Please note that all values here are machine-learned estimates of the indicated method's results, not actual calculations or measurements. Some random noise has been added.

For substitutional Al on the Si site adjacent to substitutional Sb on the Ge site in zinc-blende SiGe (chemically ordered alloy), we find the estimated HSE E$_b$ (neutral pair from neutral constituents, isolated defects minus complex) to be 1.9 eV.
Estimated HSE predicts the binding energy Eb (> 0 is attractive) for neutral defects for a nearest-neighbor O_Si–As_Si pair in zinc-blende Si0.5Ge0.5 (chemically ordered alloy) to be 0.5 eV.
Question: For an extra sulfur atom between lattice sites bound to a vacant site bordered by two As in substitutional positions in germanium, what is the interstitial detachment energy (cost of moving the added interstitial far from the cluster, all species neutral) in estimated HSE? Answer: 2.8 eV.
Estimated HSE puts the complex binding energy (neutral defects, positive if bound) for interstitial Ta next to interstitial W in diamond-cubic Ge (Fd-3m) at 1.5 eV.
